In place of calculations or measurements, all entries below give a machine-learned model's estimate of what the named method would yield. Some random noise has been added.

For the pairwise binding energy of a defect pair in HfO2 (P21/c) with one Mo atom in an interstitial position next to substitutional Sn on the Hf site (remark: all defects neutral), surrogate HSE06 yields about 0.7 eV.
The surrogate HSE06 functional places the neutral-pair binding energy (positive when the pair is more stable than its separate neutral parts) for Sb substituting for Se and Sn substituting for Zn side by side in zinc-blende ZnSe at 3.32 eV.
Evaluating the binding energy (energy released when two neutral defects form a neutral pair) for an extra Cu atom between lattice sites next to the Ru interstitial in zinc-blende GaP with surrogate HSE06 gives 0.6 eV.
For the 1NN complex of interstitial Cr with Mg substituting for Al in θ-Al2O3 (remark: all defects neutral), the defect-defect binding energy expected from surrogate HSE06 is about 6.36 eV.
Within the surrogate HSE06 approximation, the binding energy (neutral pair relative to its separate neutral parts, positive if bound) for the first-neighbour pair formed by the Co_W substitutional defect and interstitial Nb in WSe2 (P63/mmc) takes the value 4.0 eV.
This section concerns WSe2 (P63/mmc) containing one Hf atom in an interstitial position and a single C atom replacing W as nearest neighbours, whose neutral complex binding energy in surrogate HSE06 is 5.3 eV.
